Neural-network predictions for possibly hypothetical materials

We ran ML-HSE on the Va_As defect in InAsO4 (P2/c, No. 13) (remark: further charges may be stable) and found that its (0/-1) level relative to the valence band maximum is 2.05 eV.
When interstitial N in Zn4As6ON12 (I-43m) is calculated with ML-r2SCAN with HSE06 band edges (remark: further charges may be stable), the (0/-1) level relative to the valence band maximum is 2.54 eV.
When the Li_Hg defect in NbAlHg4O8 (P21/c, No. 14) is calculated with ML-HSE (remark: further charges may be stable), the (0/-1) level relative to the valence band maximum is 0.71 eV.
We ran ML-HSE on the Va_Ba defect in SrBaLi2Sb2 (P-3m1, No. 164) (remark: further charges may be stable) and found that its (0/-1) level relative to the valence band maximum is 0.00 eV.
When the Sn_Sb defect in Sn2Ca5Sb6 (Pbam, No. 55) is calculated with ML-r2SCAN+rVV10 with HSE06 band edges (remark: further charges may be stable), the (0/-1) level relative to the valence band maximum is 0.06 eV.
We ran ML-r2SCAN with HSE06 band edges on the Sb_Te defect in Zn2SeTe (P-4m2, No. 115) (remark: further charges may be stable) and found that its (0/-1) level relative to the valence band maximum is 0.49 eV.
We ran ML-HSE on the N_i defect in Ga3InN4 (Cm, No. 8) (remark: further charges may be stable) and found that its (0/-1) level relative to the valence band maximum is 2.04 eV.
We ran ML-DD-RSH-CAM on the Va_As defect in ZnBeGe2As4 (I-4, No. 82) (remark: further charges may be stable) and found that its (0/-1) level relative to the valence band maximum is 0.49 eV.
When the Tb_Sr defect in GaSr3N3 (P63/m, No. 176) is calculated with ML-HSE (remark: further charges may be stable; 4f levels left out), the (0/-1) level relative to the valence band maximum is 1.78 eV.
We ran ML-r2SCAN with HSE06 band edges on Cl on Se's site in Na2PtSe2 (Cmc21) (remark: further charges may be stable) and found that its (0/-1) level relative to the valence band maximum is 1.37 eV.
We ran ML-HSE on the Al_Si defect in Zn9Ca5Si7O28 (P21, No. 4) (remark: further charges may be stable) and found that its (0/-1) level relative to the valence band maximum is 1.01 eV.
When Sb on Se's site in Nd3AgGeSe7 (P63) is calculated with ML-HSE (remark: further charges may be stable; 4f levels left out), the (0/-1) level relative to the valence band maximum is 0.89 eV.
We ran ML-r2SCAN+rVV10 with HSE06 band edges on N on Te's site in SrAl2Te2SeS (R3m) (remark: further charges may be stable) and found that its (0/-1) level relative to the valence band maximum is 0.47 eV.
We ran ML-DD-RSH-CAM on the F_Te defect in RuTe2 (Pnnm, No. 58) (remark: further charges may be stable) and found that its (0/-1) level relative to the valence band maximum is 0.35 eV.
We ran ML-r2SCAN+rVV10 with HSE06 band edges on the Ag_Zn defect in Hg3Zn2Se5 (I-4m2, No. 119) (remark: further charges may be stable) and found that its (0/-1) level relative to the valence band maximum is 0.09 eV.
When the Sn_Y defect in YAgGeS4 (I-4, No. 82) is calculated with ML-DD-RSH-CAM (remark: further charges may be stable), the (0/-1) level relative to the valence band maximum is 1.58 eV.